1. trigonal PuEuCdO<sub>6</sub> (P-31c): ML-r2SCAN meta-GGA electron density-of-states effective mass 13.1 m_0
2. triclinic WCrK<sub>2</sub>N<sub>4</sub> (P1): ML-r2SCAN meta-GGA electron density-of-states effective mass 2.8 m_0
3. orthorhombic Cu<sub>2</sub>NaCs<sub>3</sub>Te<sub>2</sub>S (Cmcm): ML-r2SCAN meta-GGA electron density-of-states effective mass 0.57 m_0
4. monoclinic CdSrP<sub>4</sub>O<sub>12</sub> (C2/c): ML-r2SCAN meta-GGA electron density-of-states effective mass 0.55 m_0